A fitted model's guesses for materials that may not exist (not calculations):

compound  space group  system  functional  IP [eV]
Lu2Ge2O7  Cmc21  (100) surface, from the bulk band edges  ML-r2SCAN  7.3
W7Sb8Se14  P3  (11-21) facet, from the bulk band edges  ML-HSE06  5.1